amorphous Si73H14C5O8 at 1.943 g/cm³
functional: ML-r2SCAN
remark: a learned potential made the glass
dielectric constant κ (static): 11.6